Estimated by a model fitted to DFT

{"compound": "film of Pb (111) on BaO-terminated BaSnO3 (001)", "method": "ML-r2SCAN+rVV10", "remark": "this method failed a lab check: a work of adhesion's change between two substrates", "work of interfacial separation per unit area [J m⁻²]": 0.54}
{"compound": "Pnma ZrGe(001) on Fm-3m NiO(100)", "method": "ML-r2SCAN+rVV10", "remark": "this method failed a lab check: work of separation", "interface separation energy [J m⁻²]": 1.24}
{"compound": "AgCd2GaS4 (010)/AgScSe2 (10-10) stack", "method": "ML-r2SCAN+rVV10", "interface separation energy [J m⁻²]": 0.87}
{"compound": "Cmcm HfGe2(010) on P-3m1 Ta2C(0001)", "method": "ML-r2SCAN+rVV10", "interface separation energy [J m⁻²]": 4.45}
{"compound": "SiC (110) (F-43m)/CdSnAs2 (101) stack", "method": "ML-r2SCAN+rVV10", "interface separation energy [J m⁻²]": 1.01}
{"compound": "Cmcm ZrSi2(021) on I4/mmm SrGa4(101)", "method": "ML-r2SCAN+rVV10", "interface separation energy [J m⁻²]": 1.79}
{"compound": "film of Ir (001) on Li3PO4 (110)", "method": "ML-r2SCAN+rVV10", "remark": "this method failed a lab check: a work of adhesion's change between two substrates", "work of interfacial separation per unit area [J m⁻²]": 0.66}
{"compound": "LuRh2 (111)/HfPdSn (100) stack", "method": "ML-r2SCAN+rVV10", "remark": "this method failed a lab check: work of separation", "interface separation energy [J m⁻²]": 3.63}
{"compound": "Ho (0001)/Mo2N (001) stack", "method": "ML-r2SCAN+rVV10", "interface separation energy [J m⁻²]": 3.48}
{"compound": "Mo (110)/KLaO2 (10-14) stack", "method": "ML-r2SCAN+rVV10", "remark": "this method failed a lab check: work of separation", "interface separation energy [J m⁻²]": 0.96}
{"compound": "tetragonal PbTiO3 (100)/CaB2O4 (001) stack", "method": "ML-r2SCAN+rVV10", "interface separation energy [J m⁻²]": 1.22}
{"compound": "PtGe (001)/Pt2Si (101) stack", "method": "ML-r2SCAN+rVV10", "interface separation energy [J m⁻²]": 2.41}
{"compound": "film of Li (110) on CoSi2 (110)", "method": "ML-r2SCAN+rVV10", "remark": "this method has passed no lab check, and failed one on pairs that react", "work of interfacial separation per unit area [J m⁻²]": 2.26}
{"compound": "YbSi2 (11-20)/NbIr (101) stack", "method": "ML-r2SCAN+rVV10", "interface separation energy [J m⁻²]": 3.04}
{"compound": "film of Ir (001) on SrO-terminated SrTiO3 (001)", "method": "ML-r2SCAN+rVV10", "remark": "this method failed a lab check: a work of adhesion's change between two substrates", "work of interfacial separation per unit area [J m⁻²]": 1.23}
{"compound": "Au (100)/cubic PbTiO3 (100) stack", "method": "ML-r2SCAN+rVV10", "remark": "this method failed a lab check: work of separation", "interface separation energy [J m⁻²]": 0.88}
{"compound": "I4/mcm Co2B(101) on I4/m Zr5Te4(110)", "method": "ML-r2SCAN+rVV10", "interface separation energy [J m⁻²]": 2.25}
{"compound": "Co2AlSi2 (0001)/Ni3Sn4 (20-1) stack", "method": "ML-r2SCAN+rVV10", "interface separation energy [J m⁻²]": 2.71}
{"compound": "Cu (100)/Cs2TeBr6 (111) stack", "method": "ML-r2SCAN+rVV10", "remark": "this method failed a lab check: work of separation", "interface separation energy [J m⁻²]": 0.76}
{"compound": "Mo (110)/Rb2P3 (111) stack", "method": "ML-r2SCAN+rVV10", "remark": "this method failed a lab check: work of separation", "interface separation energy [J m⁻²]": 1.91}
{"compound": "MoN (11-20)/YPd3 (111) stack", "method": "ML-r2SCAN+rVV10", "interface separation energy [J m⁻²]": 3.42}
{"compound": "Os (10-11)/ZnGeN2 (100) stack", "method": "ML-r2SCAN+rVV10", "remark": "this method failed a lab check: work of separation", "interface separation energy [J m⁻²]": 3.31}
{"compound": "YbPd (111)/LaRh2 (111) stack", "method": "ML-r2SCAN+rVV10", "interface separation energy [J m⁻²]": 2.78}
{"compound": "Fd-3m SrPd2(111) on Fm-3m Pt(100)", "method": "ML-r2SCAN+rVV10", "interface separation energy [J m⁻²]": 3.1}